ML estimates for known or invented materials (not first-principles results)

- tantalum disilicide (10−11)–cerium(001) interface: ML-r2SCAN+rVV10 (remark: this method failed a lab check) contact angle 4 degrees
- tellurium dioxide (100)–Cu3Au(111) interface: ML-r2SCAN+rVV10 (remark: this method failed a lab check) contact angle 131 degrees
- B-terminated vanadium diboride (0001)–titanium nitride (001) interface: ML-r2SCAN+rVV10 (remark: this method failed a lab check) contact angle 68 degrees
- Ru-terminated ruthenium monosilicide (111)–potassium(110) interface: ML-r2SCAN+rVV10 (remark: this method failed a lab check) contact angle 0 degrees
- dimolybdenum carbide (110)–iridium(001) interface: ML-r2SCAN+rVV10 (remark: this method failed a lab check) contact angle 61 degrees
- B-terminated titanium diboride (0001)–lithium(110) interface: ML-r2SCAN+rVV10 (remark: this method failed a lab check) contact angle 0 degrees
- beryllium aluminate (100)–tin(100) interface: ML-r2SCAN+rVV10 (remark: this method failed a lab check) contact angle 55 degrees
- strontium stannate (001)–AgMg(110) interface: ML-r2SCAN+rVV10 (remark: this method failed a lab check) contact angle 46 degrees
- niobium pentoxide (110)–silver(001) interface: ML-r2SCAN+rVV10 (remark: this method failed a lab check) contact angle 114 degrees
- lithium tantalate (11−20)–silver(001) interface: ML-r2SCAN+rVV10 (remark: this method failed a lab check) contact angle 116 degrees
- potassium tantalate (110)–barium(110) interface: ML-r2SCAN+rVV10 (remark: this method failed a lab check) contact angle 1 degrees
- tantalum(V) nitride (110)–copper(001) interface: ML-r2SCAN+rVV10 (remark: this method failed a lab check) contact angle 101 degrees